Learned estimates of DFT results for materials that may not exist

[ML-r2SCAN+rVV10] Mo(110) on TiAl-ended Ti3AlN(001) (antiperovskite structure) (remark: this method failed a lab check): ideal work of separation = 3.97 J/m2
[ML-r2SCAN+rVV10] TiN(001) on Ni2Si(210) (Co2Si structure) (remark: this method failed a lab check): ideal work of separation = 2.03 J/m2
[ML-r2SCAN+rVV10] Sr(111)/SiO₂(100) (rutile structure) (remark: this method failed a lab check): ideal work of separation = 0.68 J/m2
[ML-r2SCAN+rVV10] Bi(0001)/Ta₂O₅(100) (B-type pentoxide type) (remark: this method failed a lab check): ideal work of separation = 0.33 J/m2
[ML-r2SCAN+rVV10] Tl(0001) on GaN(11−20) (wurtzite structure) (remark: this method failed a lab check): ideal work of separation = 0.84 J/m2
[ML-r2SCAN+rVV10] Na(110)/RuB₂(210) (ruthenium diboride type) (remark: this method failed a lab check): ideal work of separation = 1.75 J/m2
[ML-r2SCAN+rVV10] Cu₃Au(111)/BaO-terminated BaZrO₃(001) (cubic perovskite type) (remark: this method failed a lab check): ideal work of separation = 0.81 J/m2
[ML-r2SCAN+rVV10] Al3Sc(111) on MoB(112) (α-MoB structure) (remark: this method failed a lab check): ideal work of separation = 3.25 J/m2
[ML-r2SCAN+rVV10] Bi(0001)/Zr-terminated SrZrO₃(101) (orthorhombic perovskite type) (remark: this method failed a lab check): ideal work of separation = 0.43 J/m2
[ML-r2SCAN+rVV10] Y(0001)/Na₂O(111) (antifluorite type) (remark: this method failed a lab check): ideal work of separation = 0.84 J/m2
[ML-r2SCAN+rVV10] Co(0001)/NbN(110) (rock salt type) (remark: this method failed a lab check): ideal work of separation = 3.60 J/m2
[ML-r2SCAN+rVV10] TiAl(101)/Zr-terminated CaZrO₃(010) (orthorhombic perovskite type) (remark: this method failed a lab check): ideal work of separation = 1.70 J/m2
[ML-r2SCAN+rVV10] Bi(0001)/B-terminated MgB₂(10−14) (aluminium diboride type) (remark: this method failed a lab check): ideal work of separation = 0.79 J/m2
[ML-r2SCAN+rVV10] TiAl(101)/TaSi₂(11−21) (C40 type) (remark: this method failed a lab check): ideal work of separation = 3.62 J/m2
[ML-r2SCAN+rVV10] Rh(111)/TiSi-terminated Ti₅Si₃(10−11) (Mn5Si3 type) (remark: this method failed a lab check): ideal work of separation = 4.99 J/m2
[ML-r2SCAN+rVV10] Sr(001) on LaInO3(001) (orthorhombic perovskite structure) (remark: this method failed a lab check): ideal work of separation = 1.77 J/m2
[ML-r2SCAN+rVV10] Ni(001)/BaO-terminated BaSnO₃(001) (cubic perovskite type) (remark: this method failed a lab check): ideal work of separation = 1.01 J/m2
[ML-r2SCAN+rVV10] RuAl(110)/MoSi-terminated Mo₃Si(001) (A15 type) (remark: this method failed a lab check): ideal work of separation = 4.16 J/m2
[ML-r2SCAN+rVV10] CuAu(101) on PtCoO2(01−12) (delafossite structure) (remark: this method failed a lab check): ideal work of separation = 1.87 J/m2
[ML-r2SCAN+rVV10] In(101)/Mg-terminated KMgF₃(001) (cubic perovskite type) (remark: this method failed a lab check): ideal work of separation = 0.33 J/m2
[ML-r2SCAN+rVV10] Ca(111) on Al-ended Ta2AlC(0001) (211 MAX structure) (remark: this method failed a lab check): ideal work of separation = 1.96 J/m2
[ML-r2SCAN+rVV10] CuPd(110) on SiC(10−10) (4H structure) (remark: this method failed a lab check): ideal work of separation = 3.16 J/m2
[ML-r2SCAN+rVV10] Cr(110)/MoSi-terminated Mo₅Si₃(110) (W5Si3 type) (remark: this method failed a lab check): ideal work of separation = 4.36 J/m2
[ML-r2SCAN+rVV10] Fe(110)/LaPO₄(010) (monazite type) (remark: this method failed a lab check): ideal work of separation = 0.83 J/m2